# A fitted model's guesses for known or invented materials

* LaSb$_4$F$_{13}$ [I-4, no. 82]: ML-r²SCAN + SOC SOC-induced valence-band spin splitting 0.3 meV
* Mg$_4$Te$_3$O [R3m, no. 160]: ML-r²SCAN + SOC SOC-induced valence-band spin splitting 0.0 meV
* Cs$_4$BrCl$_3$ [Cmmm, no. 65]: ML-r²SCAN + SOC SOC-induced valence-band spin splitting 0.0 meV
* SrGdAuS$_3$ [P3, no. 143]: ML-r²SCAN + SOC SOC-induced valence-band spin splitting 3.8 meV
* Sr2Ca(AcO3)2 [C2/m]: ML-r²SCAN + SOC SOC-induced valence-band spin splitting 0.0 meV
* MgCa$_3$Si$_{10}$O$_6$N$_{12}$ [P1, no. 1]: ML-r²SCAN + SOC SOC-induced valence-band spin splitting 0.0 meV
* AgPb$_2$Cl$_5$ [C2/c, no. 15]: ML-r²SCAN + SOC SOC-induced valence-band spin splitting 0.0 meV
* Na$_6$Li$_4$Y$_3$PaF$_{24}$ [Fm-3m, no. 225]: ML-r²SCAN + SOC SOC-induced valence-band spin splitting 0.0 meV
* BaAg$_2$Se$_2$ [I4$_1$/amd, no. 141]: ML-r²SCAN + SOC SOC-induced valence-band spin splitting 0.0 meV
* C$_9$H$_3$F$_5$O$_2$ [P-1, no. 2]: ML-r²SCAN + SOC SOC-induced valence-band spin splitting 0.0 meV
* NaPb$_2$BrO$_6$ [P2$_1$/c, no. 14]: ML-r²SCAN + SOC SOC-induced valence-band spin splitting 0.0 meV
* Cd2Ti2SnO8 [C2/m]: ML-r²SCAN + SOC SOC-induced valence-band spin splitting 0.0 meV